Machine-learning estimates, not calculations

When carbon replacing oxygen adjacent to tin replacing germanium in argutite (germanium dioxide) is calculated with surrogate hybrid DFT (HSE06) (remark: shallow levels aren't counted), the transition level above valence band (+4/+2) is 1.41 eV.

When cadmium replacing hafnium adjacent to a vanadium interstitial defect in hafnium oxide (HfO2) [Pca2_1, no. 29] is calculated with ML-hybrid DFT (HSE06), the binding energy (positive if they attract) (Cd_Hf(0) + vanadium_i(+3) → Cd_Hf–vanadium_i(+3)) is 0.81 eV.

We ran ML-predicted hybrid DFT (HSE06) on tellurium replacing arsenic adjacent to titanium replacing gallium in gallium arsenide (GaAs) (remark: shallow levels aren't counted) and found that its transition level above valence band (+2/+1) is 0.21 eV.

We ran ML-predicted hybrid DFT (HSE06) on phosphorus on a lattice site adjacent to a copper interstitial defect in carbon (C) [Fd-3m, no. 227] (remark: shallow levels aren't counted) and found that its transition level above valence band (0/-1) is 5.15 eV.

When a vacancy of Ga next to interstitial Cu in wurtzite GaN [P63mc] is calculated with ML-estimated hybrid DFT (HSE06), the binding energy (positive if they attract) (v_Ga(0) + Cu_i(+1) → v_Ga–Cu_i(+1)) is 2.72 eV.

We ran ML-predicted hybrid DFT (HSE06) on a gallium-site vacancy adjacent to a copper interstitial defect in CuAu-type InGaAs2 (an ordered alloy) (remark: shallow levels aren't counted) and found that its transition level below conduction band (0/-1) is 0.62 eV.

When cobalt interstitial migration in gallium oxide (Ga2O3) [C2/m, no. 12] (β-phase, q=+2) is calculated with surrogate hybrid DFT (HSE06), the migration barrier is 0.34 eV.

We ran estimated hybrid DFT (HSE06) on sulfur replacing oxygen adjacent to a chromium interstitial defect in cassiterite (tin dioxide) and found that its binding energy (positive if they attract) (between neutral defects) is 0.32 eV.

We ran ML-predicted DFT (r2SCAN) on V_{N}-mediated Sn_{N} diffusion in zirconium nitride (ZrN) [Fm-3m, no. 225] (rock-salt) and found that its migration barrier is 4.02 eV.

We ran ML-estimated DFT (r2SCAN) on fluorine interstitial migration in scandium oxide (Sc2O3) [Ia-3, no. 206] (bixbyite, q=-1) and found that its migration barrier is 1.72 eV.

When an oxygen-site vacancy adjacent to a beryllium interstitial defect in zirconium silicate (ZrSiO4) [I4_1/amd, no. 141] is calculated with surrogate hybrid DFT (HSE06), the binding energy (positive if they attract) (between neutral defects) is 1.61 eV.

We ran ML-estimated hybrid DFT (HSE06) on iron replacing strontium adjacent to lanthanum replacing strontium in tetragonal strontium titanate (remark: shallow levels aren't counted) and found that its transition level below conduction band (+3/+2) is 3.05 eV.